Surrogate-model predictions

According to ML-estimated DFT (r2SCAN), Ga_i migration in bulk 2H-tungsten(IV) selenide (q = +1) has a migration barrier of 1.39 eV.
At the ML-estimated DFT (r2SCAN) level, W_i migration in rutile stannic oxide (q = +1) shows a migration barrier of 1.35 eV.
According to ML-predicted DFT (r2SCAN), Mn_i migration in diamond-cubic germanium (q = 0) has a migration barrier of 0.32 eV.
At the ML-DFT (r2SCAN) level, Ga migration by the vacancy mechanism in TaC (Fm-3m) (rock-salt, on C's site, paired with a vacancy of C) shows a migration barrier of 4.41 eV.